Machine-learning estimates, not calculations

Pt₃Sn(111) on top of B-terminated ScB₂(112̄1)
functional: estimated r²SCAN+rVV10
remark: this method has passed no lab check, and failed one on pairs that react
work of separation: 3.8 J/m²

Ce(111) on top of Ta-terminated Ta₂AlC(0001)
functional: estimated r²SCAN+rVV10
remark: this method has passed no lab check, and failed one on pairs that react
work of separation: 3.59 J/m²

NdAlO₃(101̄1) on a rhombohedral Al₂O₃(011̄2) substrate
functional: estimated r²SCAN+rVV10
work of separation: 1.77 J/m²

TiTe₂(0001) on an Yb(111) substrate
functional: estimated r²SCAN+rVV10
work of separation: 1.9 J/m²